Output of a DFT surrogate for materials that may not exist:

ML-r²SCAN run on monoclinic caesium zinc phosphate in P21 finished: maximum longitudinal g coefficient = 62 mV m/N